# Output of a DFT surrogate for materials that may not exist (not first-principles results)

When Rb2RaGa2O7 (I4/mmm) is calculated with ML-r2SCAN shifted to the HSE06 gap, the ideal PCE at 0.5 μm absorber thickness (direct transitions only) is 2.0 %. We ran ML-r2SCAN+U shifted to the HSE06 gap on Sr2BiCoO6 (P2_1/c) and found that its ideal PCE at 0.5 μm absorber thickness (direct transitions only) is 14.4 %. We ran ML-r2SCAN+U shifted to the HSE06 gap on CuMg3Cr8F48 (P-1) and found that its ideal PCE at 0.5 μm absorber thickness (direct transitions only) is 11.3 %. When B6H8N6 (C2/c) is calculated with ML-r2SCAN+rVV10 shifted to the HSE06 gap, the ideal PCE at 0.5 μm absorber thickness (direct transitions only) is 0.0 %. When LiNaZrF6 (P-31c) is calculated with ML-r2SCAN shifted to the HSE06 gap, the ideal PCE at 0.5 μm absorber thickness (direct transitions only) is 0.0 %. When Zr2Sb2S7 (I-42m) is calculated with ML-r2SCAN+rVV10 shifted to the HSE06 gap, the ideal PCE at 0.5 μm absorber thickness (direct transitions only) is 23.7 %. We ran ML-r2SCAN shifted to the HSE06 gap on Ca(BF4)2 (Fddd) and found that its ideal PCE at 0.5 μm absorber thickness (direct transitions only) is 0.0 %. We ran ML-r2SCAN+rVV10 shifted to the HSE06 gap on Na3Ca2SrBiSb2 (Amm2) and found that its ideal PCE at 0.5 μm absorber thickness (direct transitions only) is 25.1 %. When Zn4HfTiO8 (C2/m) is calculated with ML-r2SCAN shifted to the HSE06 gap, the ideal PCE at 0.5 μm absorber thickness (direct transitions only) is 0.1 %. We ran ML-r2SCAN shifted to the HSE06 gap on CaTi(AsO4)2 (P1) and found that its ideal PCE at 0.5 μm absorber thickness (direct transitions only) is 0.1 %. When Na2SrNpBr8 (P2/m) is calculated with ML-r2SCAN+rVV10 shifted to the HSE06 gap, the ideal PCE at 0.5 μm absorber thickness (direct transitions only) is 8.8 %. We ran ML-r2SCAN+rVV10 shifted to the HSE06 gap on Na2PuSbPCl4F8 (P-1) and found that its ideal PCE at 0.5 μm absorber thickness (direct transitions only) is 7.2 %. When C6H18Mn2O16 (P-1) is calculated with ML-r2SCAN+U+rVV10 shifted to the HSE06 gap, the ideal PCE at 0.5 μm absorber thickness (direct transitions only) is 0.0 %. When RbFr2IF2 (P2_1/m) is calculated with ML-r2SCAN shifted to the HSE06 gap with spin–orbit coupling, the ideal PCE at 0.5 μm absorber thickness (direct transitions only) is 0.0 %. We ran ML-r2SCAN+rVV10 shifted to the HSE06 gap on Ga2SiAsTe2 (C2/m) and found that its ideal PCE at 0.5 μm absorber thickness (direct transitions only) is 21.3 %. When Ba(OH)F (Pmn2_1) is calculated with ML-r2SCAN shifted to the HSE06 gap, the ideal PCE at 0.5 μm absorber thickness (direct transitions only) is 0.0 %. When Na2Hf5Hg7N12 (Pbcn) is calculated with ML-r2SCAN shifted to the HSE06 gap, the ideal PCE at 0.5 μm absorber thickness (direct transitions only) is 12.8 %. We ran ML-r2SCAN+rVV10 shifted to the HSE06 gap on Na2TlCrBr4 (Fdd2) and found that its ideal PCE at 0.5 μm absorber thickness (direct transitions only) is 4.0 %. When C6H12HgN6O10 (P-1) is calculated with ML-r2SCAN+rVV10 shifted to the HSE06 gap, the ideal PCE at 0.5 μm absorber thickness (direct transitions only) is 0.0 %. We ran ML-r2SCAN+U shifted to the HSE06 gap on Nb2Ni3Ge3Mo5O26 (Pmm2) and found that its ideal PCE at 0.5 μm absorber thickness (direct transitions only) is 15.9 %. We ran ML-r2SCAN+rVV10 shifted to the HSE06 gap on C28H26N4NiTe4 (P-1) and found that its ideal PCE at 0.5 μm absorber thickness (direct transitions only) is 5.6 %. When GaGe3N5 (P6_3/m) is calculated with ML-r2SCAN shifted to the HSE06 gap, the ideal PCE at 0.5 μm absorber thickness (direct transitions only) is 2.2 %. When LaDyBi2O5F2 (Pbca) is calculated with ML-r2SCAN shifted to the HSE06 gap, the ideal PCE at 0.5 μm absorber thickness (direct transitions only) is 0.3 %. When Ba2Ag2MoBr6F (P-1) is calculated with ML-r2SCAN+U+rVV10 shifted to the HSE06 gap, the ideal PCE at 0.5 μm absorber thickness (direct transitions only) is 2.5 %.